Neural-network predictions (not first-principles results):

With ML-r2SCAN, we obtain for Pd3VSe3S in R3m a longitudinal sound speed of 2.95 km/s.
Calculations on TaCr6Ga3Ge3 in R-3m with ML-r2SCAN yield a longitudinal sound speed of 4.88 km/s.